Zn2TeSe (I-42d), Br on Se's site by ML-r²SCAN+rVV10 with HSE06 band edges (remark: further charges may be stable) → transition level below conduction band (0/-1) 0.06 eV
Pd₂IrS₆ (P1̄, triclinic) by ML-r²SCAN+rVV10 (remark: probably metallic, and in good metals electrons carry most of the heat) → minimum lattice thermal conductivity 0.647 W/(m K)
Ba₃UO₆ (R3̄c, rhombohedral) by ML-r²SCAN+rVV10 → hole mass (in the ab plane) 2.83 m_e
Sr₃Ni₂O₆ (R3̄c, rhombohedral), at 300 K by ML-r²SCAN+U → lattice thermal diffusivity 1.89 mm²/s